compound & symmetry & functional & predicted band gap [eV] \\
\hline
monoclinic Sn4Fe3 & C2/m, #12 & ML-HSE06 & 0.00 \\